Output of a DFT surrogate for real and hypothetical materials (not simulated directly):

Calculations on a-W–P–N (72 at.% W, 14 at.% P and 14 at.% N) with ML-r2SCAN meta-GGA (remark: a learned potential made the glass) yield an average nearest-neighbor bond length of 2.737 angstrom. With ML-r2SCAN meta-GGA, we obtain for Ga–Ca–Co amorphous alloy (76 at.% Ga, 18 at.% Ca and 6 at.% Co) (remark: a learned potential made the glass) an average nearest-neighbor bond length of 2.794 angstrom. With ML-r2SCAN meta-GGA, we obtain for amorphous Ni76B24 (remark: a learned potential made the glass) an average nearest-neighbor bond length of 2.354 angstrom. Calculations on amorphous C89H11 at 2.649 g/cm³ with ML-r²SCAN+rVV10 (remark: a learned potential made the glass) yield an average nearest-neighbor bond length of 1.479 angstrom. With ML-r²SCAN+rVV10, we obtain for amorphous Hf70Lu25Si5 oxide (remark: a learned potential made the glass) an average nearest-neighbor bond length of 2.124 angstrom. Calculations on amorphous Ti54Fe46 at 2.935 g/cm³ with ML-r²SCAN+rVV10 (remark: a learned potential made the glass) yield an average nearest-neighbor bond length of 2.433 angstrom. With ML-r²SCAN+rVV10, we obtain for amorphous potassium yttrium oxide (Y/(K+Y) = 0.23) (remark: a learned potential made the glass) an average nearest-neighbor bond length of 2.722 angstrom. Calculations on amorphous tantalum lutetium oxide (Lu/(Ta+Lu) = 0.18) with ML-r²SCAN+rVV10 (remark: a learned potential made the glass) yield an average nearest-neighbor bond length of 2.024 angstrom. With ML-r²SCAN+rVV10, we obtain for amorphous Sn58Al30In12 oxide (remark: a learned potential made the glass) an average nearest-neighbor bond length of 2.016 angstrom. Calculations on a-SiC (atomic ratio Si:C = 46:54, mass density 2.280 g cm⁻³) with ML-r²SCAN+rVV10 (remark: a learned potential made the glass) yield an average nearest-neighbor bond length of 1.893 angstrom. With ML-r²SCAN+rVV10, we obtain for a-AlCaPOx (Al:Ca:P = 52:33:15) (remark: a learned potential made the glass) an average nearest-neighbor bond length of 2.015 angstrom. With ML-r²SCAN+rVV10, we obtain for amorphous Hf53Zr20La17Y10 oxide (remark: a learned potential made the glass) an average nearest-neighbor bond length of 2.205 angstrom.